Surrogate-model predictions for known or invented materials:

At the ML-r²SCAN level, As2Ca3Hf2O13Rb2 (P-3) shows a predicted SOC-corrected band gap of 4.3 eV.
At the ML-r2SCAN+rVV10 level, Ag5BiTe6 (C2/m) shows a product of resistivity and mean free path of 19 ×10⁻¹⁶ Ω m².
At the ML-r²SCAN level, IrPPt (P4/nmm) shows a cohesion energy of 5.8 eV atom⁻¹.
At the ML-r²SCAN level, Mg6MnO4Sr6Zn4 (Imma) shows a Pugh's ratio B/G of 1.6.
At the ML-r2SCAN+rVV10 level, CdIn4As4S (R3m) (at 300 K) shows a κL of 14 W/(m K).
According to ML-r²SCAN, Au3BaBi (Imm2) has an interband imaginary permittivity ε″ at 1 eV of 29.
According to ML-r²SCAN, AgVS3 (C2/c) has an Eb (hole polaron) of 12 meV.
At the ML-r²SCAN level, O6ScY3 (R-3) shows a zero-point energy of 62 meV atom⁻¹.